Estimated by a model fitted to DFT

estimated r²SCAN+rVV10 gives rhombohedral perovskite LaCuO$_{3}$ (01-12)/cubic Ir$_{3}$Ge$_{7}$ (100) a work per unit area to separate the interface into two free surfaces of 3.18 J/m^2. estimated r²SCAN+rVV10 gives Al(001) on HfO2(−111) (baddeleyite structure) (remark: this method failed a lab check: a work of adhesion's change between two substrates) a reversible work per unit area to separate the interface into two free surfaces of 1.19 J/m^2. estimated r²SCAN+rVV10 gives P4/nmm ZrSiS(001) on Pbcn Mo2C(111) a work per unit area to separate the interface into two free surfaces of 2.14 J/m^2. estimated r²SCAN+rVV10 predicts that Pnma Sr2Si(100) on R-3m KLaTe2(10-14) has a work per unit area to separate the interface into two free surfaces of 0.68 J/m^2. estimated r²SCAN+rVV10 gives cubic YPt$_{3}$ (100)/tetragonal PdS (001) (remark: this method failed a lab check: work of separation) a work per unit area to separate the interface into two free surfaces of 2.38 J/m^2. estimated r²SCAN+rVV10 gives orthorhombic MoP$_{2}$ (111)/hexagonal CdSe (0001)A (remark: this method failed a lab check: work of separation) a work per unit area to separate the interface into two free surfaces of 0.65 J/m^2. estimated r²SCAN+rVV10 predicts that face-centered cubic Th (111)/hexagonal Ti (0001) has a work per unit area to separate the interface into two free surfaces of 3.08 J/m^2. estimated r²SCAN+rVV10 gives tetragonal YB$_{4}$ (100)/orthorhombic HfTe$_{5}$ (010) a work per unit area to separate the interface into two free surfaces of 1.24 J/m^2.